Cr3C2 (001) [Pnma] on a KNbO3 (010) [Amm2] substrate by ML-r2SCAN+rVV10 with HSE06 band edges (remark: this method failed a lab check) => Schottky barrier Φ_n -0.16 eV
ThIr5 (0001) [P6/mmm] on a Sr4As2O (001) [I4/mmm] substrate by ML-r2SCAN+rVV10 with HSE06 band edges (remark: this method failed a lab check) => Schottky barrier Φ_n 0.55 eV